Surrogate-model predictions

Task: estimate the ML-r2SCAN+rVV10 result for Ag(111) on Ni<sub>2</sub>Ge(100).
Answer: work of separation 2.08 J/m²

Task: estimate the ML-r2SCAN+rVV10 result for C2/m TaAs2(10-1) on C2/m MgV2O6(10-1) (remark: this method failed a lab check: work of separation).
Answer: work of separation 0.76 J/m²

Q: What does ML-r2SCAN+rVV10 give for Pt<sub>2</sub>Si(101) on Gd<sub>3</sub>NbO<sub>7</sub>(010) (remark: this method failed a lab check: work of separation)?
A: The work of separation is 1.1 J/m².

Q: What does ML-r2SCAN+rVV10 give for Pm-3m MgAu(100) on R-3m RbLaO2(10-14) (remark: this method failed a lab check: work of separation)?
A: The work of separation is 0.72 J/m².

Task: estimate the ML-r2SCAN+rVV10 result for MoP(10-10) on Pt(111).
Answer: work of separation 3.97 J/m²

Task: estimate the ML-r2SCAN+rVV10 result for ScSe(100) on Pd<sub>2</sub>B(010).
Answer: work of separation 1.91 J/m²

Task: estimate the ML-r2SCAN+rVV10 result for FeNi<sub>3</sub>(111) on NbPd<sub>3</sub>(112).
Answer: work of separation 4.2 J/m²

Task: estimate the ML-r2SCAN+rVV10 result for Tm(0001) on TiW(110) [bcc (110)].
Answer: work of separation 3.25 J/m²

Q: What does ML-r2SCAN+rVV10 give for Cu(001) on Ti-ended Ti2GaC(0001) (211 MAX structure) (remark: this method has passed no lab check, and failed one on pairs that react)?
A: The work of separation is 4.38 J/m².

Q: What does ML-r2SCAN+rVV10 give for Ru<sub>2</sub>Si(001) on TiAl(001)?
A: The work of separation is 5.05 J/m².

Task: estimate the ML-r2SCAN+rVV10 result for Sc<sub>3</sub>InN(110) on Cu(100).
Answer: work of separation 2.55 J/m²

Task: estimate the ML-r2SCAN+rVV10 result for IrGe<sub>4</sub>(10-11) on CaTe(100) (remark: this method failed a lab check: work of separation).
Answer: work of separation 0.78 J/m²